Ag$_7$La$_2$O$_4$S$_{14}$Sc$_7$Si (Cc, No. 9) | ML-r2SCAN and r2SCAN+rVV10 | high-frequency relative permittivity: 7.5
InGaAs$_2$(110)/VNi$_2$ interface | ML-r2SCAN | interface energy: 0.9 J m-2
alpha-BiO$_4$Ta, substitutional Sb on the Ta site, in the growth that favours it most | ML-r2SCAN with HSE06 band edges (remark: further charges may be stable) | formation energy (E$_F$ = E$_g$/2): 0.0 eV
Bi$_2$CoHf$_6$ (0001) (P-62m, No. 189) | ML-r2SCAN+rVV10 | vacuum work function: 3.6 eV
amorphous Si64Al34Ge2 oxynitride with 7% N | ML-r2SCAN with HSE06's shift (remark: a learned potential made the glass; this method failed a lab check) | predicted E$_{Tauc}$: 5.9 eV
C$_{15}$H$_{18}$Cu$_3$Cr (P2$_1$, No. 4) | ML-HSE06 | predicted bandgap: 3.1 eV
FeNbO$_4$ (105) (I4$_1$/a, No. 88), from the bulk band edges | ML-HSE06 | ionisation energy: 8.4 eV
interface of Ga$_{0.1875}$Al$_{0.8125}$As with Al$_{0.625}$Ga$_{0.375}$As$_{0.9375}$Sb$_{0.0625}$ grown on GaAs(001) | ML-HSE06 + SOC (remark: this method failed a lab check) | barrier height for electrons going from the first layer to the second layer: 0.1 eV
NbZn3 on AlN(0001) | ML-r2SCAN with HSE06 band edges (remark: this method failed a lab check) | barrier height Φ$_{Bn}$: 2.6 eV
Cu (P4$_1$32, No. 213), Mn at infinite dilution | ML-r2SCAN | solution energy E$_{sol}$ (elemental solute reference): 0.2 eV
SZr$_3$ (2-1-12) (P-31m, No. 162) | ML-r2SCAN | vacuum work function: 3.4 eV
ZnAu2F8 (P21/c), interstitial Ca, in the growth that favours it most | ML-r2SCAN with HSE06 band edges (remark: further charges may be stable) | formation energy (E$_F$ = E$_g$/2): 2.3 eV
Ca$_{32}$HfIn$_{16}$S$_7$ (C2/m, No. 12) | ML-r2SCAN+rVV10 | incompressibility: 37 GPa
F$_4$V (C2/m, No. 12) | ML-r2SCAN+U+rVV10 | conduction-band effective mass: 17 m0
amorphous Si-H (36 at.% H, balance Si, ρ = 2.019 g/cm³) | ML-r2SCAN (remark: a learned potential made the glass) | static dielectric constant: 11
amorphous aluminum bismuth oxynitride (Bi/(Al+Bi) = 0.23, N/(N+O) = 0.23) | ML-r2SCAN with HSE06's shift (remark: a learned potential made the glass; this method failed a lab check) | predicted E$_{Tauc}$: 3.6 eV
TaMo3Sn2C2 (P3m1), (0001) surface | ML-r2SCAN | γ$_{surf}$: 1.0 J m-2
interface of InAs with Al$_{0.375}$In$_{0.625}$As grown on Zn$_{0.625}$Cd$_{0.375}$Se(001) | ML-HSE06 + SOC (remark: this method failed a lab check) | barrier height for electrons going from the first layer to the second layer: 0.5 eV
CdO$_7$Zn$_6$ (R3, No. 146) | ML-HSE06 | predicted bandgap: 2.1 eV
Tl2NiTaO8 (Cmmm) | ML-r2SCAN+U | shear modulus μ: 56 GPa
amorphous Ta$_{0.7}$Al$_{0.25}$Ti$_{0.05}$O$_{2.225}$ | ML-r2SCAN+rVV10 (remark: a learned potential made the glass) | formation energy per atom (E$_{form}$): -3.1 eV per atom
orthorhombic BaBi$_4$O$_{15}$Ti$_4$ (Cmc2$_1$, No. 36) | ML-r2SCAN+U | shear modulus μ: 53 GPa
Am$_2$BrO$_2$ (C2/m, No. 12) | ML-HSE06 | predicted bandgap: 0.1 eV
amorphous silicon strontium oxynitride (Sr/(Si+Sr) = 0.34, N/(N+O) = 0.35) | ML-HSE06 (remark: a learned potential made the glass) | predicted bandgap energy with band tails included: 4.2 eV